Ge/SiGe (Ge content 50%) on a (001) Si0.9375Ge0.0625 substrate | ML-HSE06 + SOC (remark: this method failed a lab check) | conduction band offset of Si0.5Ge0.5 with respect to Ge -0.2 eV
orthorhombic Rh6SiSr5 in Immm | ML-r²SCAN | plasma energy ħω_p 3.3 eV
cubic InO6Sr2Ta in Fm-3m | ML-r²SCAN | high-frequency dielectric constant ε∞ (r2SCAN) 4.1
amorphous SiO2/HfO2 stack with an oxide layer whose cations are 75% gallium and 25% uranium | ML-r²SCAN (remark: a learned potential made the glass; this method failed a lab check; the HfO2 is largely crystalline) | threshold voltage shift 0.07 V
orthorhombic Ba3Cl4GeO13U4 in Pnma | ML-r²SCAN | elastic shear modulus 34 GPa
Sb2Si3S6 in I-42m | ML-r²SCAN | formation energy per atom -0.5 eV per atom
a-As58Se32Ge10 | ML-r2SCAN+rVV10 (remark: a learned potential made the glass) | energy of formation from the elements 0.0 eV per atom
V in Ta at 600 K | ML-r²SCAN | Gibbs energy of GB segregation -0.4 eV
SeO2 bilayer | ML-r2SCAN+rVV10 (remark: this method failed a lab check) | separation energy per unit area 0.34 J m⁻²
Os(0001)/ML PdS2 contact | ML-r2SCAN+rVV10 | unrelaxed W_sep 2.8 J m⁻²
crystalline Hf3MgC4/Al2O3 | ML-r²SCAN (remark: a learned potential made the glass; this method failed a lab check) | effective workfunction Φ_eff 3.7 eV
rhombohedral GaO24P6V3 in R3 | ML-r2SCAN+U | electron band mass 10 m_0